Machine-learning estimates, not calculations

Ca diffusing interstitially in 3C-silicon carbide [No. 216] (2+ charge state) was studied in ML-estimated hybrid DFT (HSE06), where its migration barrier equals 2.3 eV. Within ML-estimated hybrid DFT (HSE06), an As–Fe defect pair (AsP–FeIn) in zinc-blende indium(III) phosphide is found to have a binding energy (positive if they attract) (As_P(0) + Fe_In(-1) → As_P–Fe_In(-1)) of 0.17 eV. Within ML-hybrid DFT (HSE06), an Y–Cr defect pair (Y_Zr–Cr_i) in monoclinic ordered Hf0.5Zr0.5O2 [No. 7] (ordered alloy) is found to have a binding energy (positive if they attract) (Fermi level at the conduction band's bottom) of -0.08 eV. Within ML-estimated hybrid DFT (HSE06), a Ca–N defect pair (Ca_Ga–N_i) in β-gallia (remark: shallow levels aren't counted) is found to have a transition level above valence band (0/-1) of 2.87 eV. Within ML-DFT (r2SCAN), Sc migration by the vacancy mechanism in CdTe [F-43m] (zinc-blende, on Cd's site, paired with a vacancy of Cd, charge -1) is found to have a migration barrier of 1.22 eV. A pair made of Be replacing B and Zn replacing B in h-BN [P63/mmc, no. 194] was studied in ML-hybrid DFT (HSE06), where its binding energy (positive if they attract) (Be_B(-1) + Zn_B(-1) → Be_B–Zn_B(-2)) equals -1.12 eV. Within surrogate hybrid DFT (HSE06), a C–Cd defect pair (CGa–CdGa) in zinc-blende gallium(III) phosphide is found to have a binding energy (positive if they attract) (C_Ga(-1) + Cd_Ga(-1) → C_Ga–Cd_Ga(-2)) of 0.05 eV. Within ML-predicted hybrid DFT (HSE06), a Sr–Li defect pair (Sr_Zr–Li_i) in m-zirconium oxide (remark: shallow levels aren't counted) is found to have a transition level above valence band (+1/-1) of 1.16 eV.